Machine-learning estimates, not calculations

With estimated r²SCAN+rVV10, we obtain for Zn(10-10) (P6$_3$/mmc) on top of W(110) (Im-3m) a work of separation W$_{sep}$ of 3.11 J/m2.